AlCd2CuTe4 (Pmn21) by ML-r2SCAN+rVV10 => effective mass of holes 0.66 m_e